Estimates, from a fitted model

For each compound: ML-estimated refractive index n; ML-estimated atomic volume [Å³ per atom]; ML-estimated thermal conductivity [W/(cm K)]; ML-estimated Debye temperature θ_D [K]; ML-estimated formation enthalpy [eV/atom]
SrSb$_2$S$_4$ = 2.83, 25.7, 0.010, 215, -0.88
PbTeO$_4$ = 2.16, 14.20, 0.020, 274, -1.23
Sr$_4$Sb$_2$TeO$_{12}$ = 1.89, 13.19, 0.019, 437, -2.44
Co2CuPtF10 = 1.64, 12.18, 0.020, 304, -1.89
Hg$_2$AgO$_3$N$_4$H$_9$S = 1.91, 11.33, 0.0078, 208, -0.32
NiB2F8 (C2/m) = 1.36, 11.24, 0.033, 395, -2.77
SnMo$_2$O$_8$ = 1.94, 15.31, 0.039, 325, -1.90
TaH$_4$O$_4$Cl = 1.73, 11.69, 0.016, 284, -1.64